# ML estimates for possibly hypothetical materials (not calculations)

Na3Mg2PaTe6 (P3m1)
functional: ML-r²SCANh
electronic permittivity: 6.48

Sc<sub>6</sub>I<sub>3</sub>Br<sub>10</sub>Cl<sub>5</sub> (F222)
functional: ML-r2SCAN
electronic permittivity by r2SCAN: 3.54

Sc<sub>24</sub>Te<sub>3</sub>SeO<sub>48</sub> (P-4m2)
functional: ML-r2SCAN
electronic permittivity by r2SCAN: 4.58

ScNpSe4 (R-3m)
functional: ML-r²SCANh
electronic permittivity: 9.9

RbGe<sub>3</sub>TaO<sub>9</sub> (P-6c2)
functional: ML-r2SCAN
electronic permittivity: 3.01

YGaO3 (Cm)
functional: ML-r2SCAN
electronic permittivity by r2SCAN: 3.83

Sr<sub>4</sub>Ti<sub>2</sub>MnZnO<sub>10</sub> (Ima2)
functional: ML-HSE06
electronic permittivity: 4.26

Sr7PtSn8O24 (P4/mmm)
functional: ML-r2SCAN
electronic permittivity: 4.22

In4Te8AsSe3 (P-1)
functional: ML-r²SCAN+U and HSE06
electronic permittivity: 10.8

RaLiTeF (P4/nmm)
functional: ML-r²SCAN and r²SCAN+rVV10
electronic permittivity: 4.39

BiMgTe<sub>2</sub>Br (P2<sub>1</sub>/c)
functional: ML-r²SCAN+rVV10 and PBEsol+U
electronic permittivity: 10.0

BaBiSbS<sub>4</sub>O<sub>2</sub> (Pm)
functional: ML-r2SCAN
electronic permittivity by r2SCAN: 6.66